These notes report only estimates from a machine-learned model of what the named methods would give, not calculations or measurements. Some random noise has been added.

Our surrogate HSE06 estimate of the neutral binding energy (referenced to the two isolated neutral defects, positive if pairing is favoured) for a single O atom replacing C and Mo occupying one Si site in adjacent positions in the 3C-SiC lattice is 1.85 eV.
The surrogate HSE06 functional places the pair dissociation energy (energy needed to split the neutral pair into isolated neutral defects) for one Nb atom in an interstitial position directly beside Ag at a site normally held by Si in silicon at 2.0 eV.
What does surrogate HSE06 give for the pair dissociation energy (energy needed to split the neutral pair into isolated neutral defects) of a pair of adjacent defects in SiGe (F-43m) comprising one Ga atom in place of a host Ge atom and an interstitial Zn atom? 1.4 eV.
As for the AgMg(110)/MoB(112) (α-MoB structure) junction incorporating 13.0 atoms/nm² of H (remark: not checked against measurements), the work of separation (relaxed separated slabs minus the joined interface, per unit area, with the impurity on its preferred side) with surrogate r2SCAN comes out at 1.32 J/m2.
The dopant segregation energy obtained with surrogate r2SCAN for B occupying one Si site at an interface site in the Ag/SiGe(001) stack (remark: an idealized interface) is -0.12 eV.
Surrogate HSE06 predicts the total vacancy-dopant binding energy for a single Mg2InV defect in Si (Fd-3m) (remark: all defects neutral) to be 5.16 eV.
If you need the binding energy (cost of moving the two defects far apart, all species neutral) for a defect pair in In2O3 with S at an interstitial site next to the Nb-on-In substitution, surrogate HSE06 gives 1.6 eV.
